the GaAs0.75P0.25/InAs0.5P0.5 heterojunction, pseudomorphic on GaP0.5625Sb0.4375(001) was studied in ML-HSE06 + spin-orbit coupling (remark: this method failed a lab check), where its valence band offset of GaAs0.75P0.25 with respect to InAs0.5P0.5 equals 0.00 eV.
Within ML-HSE06 + spin-orbit coupling, the InAs0.125P0.875/In0.75Al0.25As heterojunction, pseudomorphic on GaSb(001) (remark: this method failed a lab check) is found to have a valence band offset of InAs0.125P0.875 with respect to In0.75Al0.25As of -0.14 eV.
the In0.1875Ga0.8125As0.625Sb0.375/In0.5Ga0.5As heterojunction, pseudomorphic on InP(001) was studied in ML-HSE06 + spin-orbit coupling (remark: this method failed a lab check), where its valence band offset of In0.1875Ga0.8125As0.625Sb0.375 with respect to In0.5Ga0.5As equals 0.35 eV.
Within ML-HSE06 + spin-orbit coupling, In0.625Al0.1875Ga0.1875As/Al0.6875Ga0.3125As0.3125Sb0.6875 on InP(001) (remark: this method failed a lab check) is found to have a valence band offset of In0.625Al0.1875Ga0.1875As with respect to Al0.6875Ga0.3125As0.3125Sb0.6875 of -0.41 eV.
the GaAs0.25Sb0.75/GaAs0.0625Sb0.9375 heterojunction, pseudomorphic on GaAs(001) was studied in ML-HSE06 + spin-orbit coupling (remark: this method failed a lab check), where its valence band offset of GaAs0.25Sb0.75 with respect to GaAs0.0625Sb0.9375 equals -0.17 eV.
Within ML-HSE06 + spin-orbit coupling, the In0.125Ga0.875As/Hg0.375Zn0.5Cd0.125S heterojunction, pseudomorphic on GaAs(001) (remark: this method failed a lab check) is found to have a valence band offset of In0.125Ga0.875As with respect to Hg0.375Zn0.5Cd0.125S of 1.11 eV.
Within ML-HSE06 + spin-orbit coupling, the AlAs/GaAs0.125P0.875 heterojunction, pseudomorphic on GaAs(110) (remark: this method failed a lab check) is found to have a valence band offset of AlAs with respect to GaAs0.125P0.875 of -0.29 eV.
the Hg0.5625Cd0.4375Te/InSb heterojunction, pseudomorphic on CdTe(001) was studied in ML-HSE06 + spin-orbit coupling (remark: this method failed a lab check), where its valence band offset of Hg0.5625Cd0.4375Te with respect to InSb equals -0.32 eV.